Machine-learning estimates, not calculations

Within ML-estimated r2SCAN+rVV10, AlB2-type YSi₂(101̄1)/ErAs(100) is found to have a work of separation of 1.1 J m⁻².

YPt₃(110)/Cs₂HgO₂(110) was studied in ML-estimated r2SCAN+rVV10 (remark: this method failed a lab check: work of separation), where its work of separation equals 1.4 J m⁻².

Within ML-estimated r2SCAN+rVV10, HoHg(111)/RbYS₂(101̄4) (remark: this method failed a lab check: work of separation) is found to have a work of separation of 1.1 J m⁻².

Within ML-estimated r2SCAN+rVV10, CuBS₂(101)/LiCl(100) is found to have a work of separation of 0.4 J m⁻².

the interface between Ir(111) and GaN(112̄0) was studied in ML-estimated r2SCAN+rVV10 (remark: this method failed its lab check), where its work of separation equals 2.2 J m⁻².

TmMg(110)/MgAg(100) was studied in ML-estimated r2SCAN+rVV10, where its work of separation equals 2.2 J m⁻².

TaAs(103)/VRh₃(110) was studied in ML-estimated r2SCAN+rVV10, where its work of separation equals 3.5 J m⁻².

PdS(001)/HfPdSn(100) was studied in ML-estimated r2SCAN+rVV10, where its work of separation equals 2.7 J m⁻².

TiRe(110)/B₂O₃(011̄1) was studied in ML-estimated r2SCAN+rVV10 (remark: this method failed a lab check: work of separation), where its work of separation equals 1.2 J m⁻².

Within ML-estimated r2SCAN+rVV10, AlSb(111)B/SnS(100) is found to have a work of separation of 0.6 J m⁻².

Within ML-estimated r2SCAN+rVV10, Fd-3m LaNi2(100) on Fm-3m GeTe(100) (remark: this method failed a lab check: work of separation) is found to have a work of separation of 2.2 J m⁻².

cubic La(110)/Ca₂Ta₂O₇(110) was studied in ML-estimated r2SCAN+rVV10 (remark: this method failed a lab check: work of separation), where its work of separation equals 1.8 J m⁻².

CrB(021)/GaP(110) was studied in ML-estimated r2SCAN+rVV10 (remark: this method failed a lab check: work of separation), where its work of separation equals 3.3 J m⁻².

Within ML-estimated r2SCAN+rVV10, LaH₂(111)/Zr₃AlN(001) is found to have a work of separation of 1.6 J m⁻².

Within ML-estimated r2SCAN+rVV10, Pm-3m TbZn(100) on P-4m2 Ga2AsP(100) [zincblende (110)] (remark: this method failed a lab check: work of separation) is found to have a work of separation of 2.3 J m⁻².

MgAu(100)/SrS(100) was studied in ML-estimated r2SCAN+rVV10 (remark: this method failed a lab check: work of separation), where its work of separation equals 0.7 J m⁻².

Within ML-estimated r2SCAN+rVV10, the interface between Mg(0001) and C-terminated W₂C(110) (remark: this method has passed no lab check, and failed one on pairs that react) is found to have a work of separation of 2.4 J m⁻².

K₂S₃(110)/hexagonal ZnS(101̄0) [4H polytype] was studied in ML-estimated r2SCAN+rVV10, where its work of separation equals 0.4 J m⁻².

BaS₃(100)/Mg₃NF₃(100) was studied in ML-estimated r2SCAN+rVV10, where its work of separation equals 0.4 J m⁻².

Within ML-estimated r2SCAN+rVV10, Fm-3m NiSi2(110) on C2 Ni5Ge3(100) is found to have a work of separation of 3.1 J m⁻².

Within ML-estimated r2SCAN+rVV10, Mo(100)/Ti₈C₅(011̄2) is found to have a work of separation of 5.6 J m⁻².

Fm-3m CsF(110) on P42/mnm MgF2(110) was studied in ML-estimated r2SCAN+rVV10, where its work of separation equals 0.5 J m⁻².

V₆Si₅(011)/Ti₂InN(101̄0) was studied in ML-estimated r2SCAN+rVV10, where its work of separation equals 2 J m⁻².

Within ML-estimated r2SCAN+rVV10, PtSe₂(0001)/TaSb₂(101̄) is found to have a work of separation of 0.4 J m⁻².

Within ML-estimated r2SCAN+rVV10, RuAl(100)/Zr₃Te(110) is found to have a work of separation of 5.8 J m⁻².

Within ML-estimated r2SCAN+rVV10, ZrPtGe(100)/V(100) is found to have a work of separation of 3.8 J m⁻².

Rb₂Se(111)/ScAlN₂(100) [wurtzite (11-20)] was studied in ML-estimated r2SCAN+rVV10, where its work of separation equals 0.5 J m⁻².

Ni₃Sn₄(201̄)/LaRh(001) was studied in ML-estimated r2SCAN+rVV10, where its work of separation equals 2.5 J m⁻².

Within ML-estimated r2SCAN+rVV10, ZrMo₂(111)/NiSi₂(110) is found to have a work of separation of 4.2 J m⁻².

Within ML-estimated r2SCAN+rVV10, V₂C(010)/LaPd₃(111) is found to have a work of separation of 3.1 J m⁻².

Within ML-estimated r2SCAN+rVV10, Nb₅Ge₃(211)/NaLuS₂(0001) (remark: this method failed a lab check: work of separation) is found to have a work of separation of 0.9 J m⁻².

Within ML-estimated r2SCAN+rVV10, AgMg(110) on YTaO4(010) (M′-fergusonite structure) (remark: this method failed a lab check: a work of adhesion's change between two substrates) is found to have a work of separation of 0.8 J m⁻².